Machine-learning estimates, not calculations

Pb2OClF(010) on a Ba2MgWO6(100) substrate | surrogate r²SCAN+rVV10 | work of separation 0.52 J/m2
ZnGeP2(101) on a Sr2B2O5(100) substrate | surrogate r²SCAN+rVV10 | work of separation 0.83 J/m2
Zr(0001) on a BaAgP(11-20) substrate | surrogate r²SCAN+rVV10 (remark: this method failed a lab check: work of separation) | work of separation 2.2 J/m2
LuPd(110) on a ferroelectric orthorhombic HfO2(100) substrate | surrogate r²SCAN+rVV10 (remark: this method failed a lab check: work of separation) | work of separation 1.84 J/m2
LiCoO2(10-14) on an AgAuF4(100) substrate | surrogate r²SCAN+rVV10 | work of separation 1.15 J/m2
ZrW2(111) on a W2C(010) substrate | surrogate r²SCAN+rVV10 | work of separation 5.69 J/m2
Ti2O3(0001) on a BaSe3(100) substrate | surrogate r²SCAN+rVV10 (remark: this method failed a lab check: work of separation) | work of separation 2.22 J/m2
MnAs(10-10) on a Si2N2O(100) substrate | surrogate r²SCAN+rVV10 (remark: this method failed a lab check: work of separation) | work of separation 1.93 J/m2
Nb-terminated Nb2AlC(0001) (211 MAX structure)/Pb(111) interface | surrogate r²SCAN+rVV10 (remark: this method has passed no lab check, and failed one on pairs that react) | work of separation 2.7 J/m2
MgCu2(100) on an YNi2(100) substrate | surrogate r²SCAN+rVV10 | work of separation 3.65 J/m2
NbGe2(10-10) on a Ba2ZnAs2(010) substrate | surrogate r²SCAN+rVV10 (remark: this method failed a lab check: work of separation) | work of separation 1.29 J/m2
AlB2-type YSi2(10-11) on a Pb2OClF(001) substrate | surrogate r²SCAN+rVV10 (remark: this method failed a lab check: work of separation) | work of separation 0.96 J/m2
hexagonal Co(10-10) on a RbErS2(10-14) substrate | surrogate r²SCAN+rVV10 (remark: this method failed a lab check: work of separation) | work of separation 1.37 J/m2
P-3m1 PtTe2(0001) on Fm-3m Co2MnGe(111) | surrogate r²SCAN+rVV10 | work of separation 2.32 J/m2
Ga2Te5(100) on a Li3Sb(111) substrate | surrogate r²SCAN+rVV10 | work of separation 0.54 J/m2
B-terminated MoB2(0001) (rhombohedral MoB2 structure)/Ir(111) interface | surrogate r²SCAN+rVV10 (remark: this method has passed no lab check, and failed one on pairs that react) | work of separation 4.09 J/m2
SrPd5(10-10) on an AuSn(10-10) substrate | surrogate r²SCAN+rVV10 | work of separation 3.25 J/m2
Mo2C(010) on a MnIr(110) substrate | surrogate r²SCAN+rVV10 | work of separation 4.37 J/m2
P6/mmm HfB2(10-11) on Fm-3m PtSn2(111) | surrogate r²SCAN+rVV10 | work of separation 1.84 J/m2
HfSe2(0001) on a CaF2(111) substrate | surrogate r²SCAN+rVV10 | work of separation 0.31 J/m2
NbRh3(100) on a Sc2S3(001) substrate | surrogate r²SCAN+rVV10 (remark: this method failed a lab check: work of separation) | work of separation 1.94 J/m2
PtAl(110) on an AlInAs2(100) [zincblende (110)] substrate | surrogate r²SCAN+rVV10 (remark: this method failed a lab check: work of separation) | work of separation 1.84 J/m2
Ni(111) on Al-ended LiAlO2(101) (γ-LiAlO2 structure) | surrogate r²SCAN+rVV10 (remark: this method failed a lab check: a work of adhesion's change between two substrates) | work of separation 1.58 J/m2
Ti3Se4(10-10) on a GdScO3(110) substrate | surrogate r²SCAN+rVV10 (remark: this method failed a lab check: work of separation) | work of separation 1.58 J/m2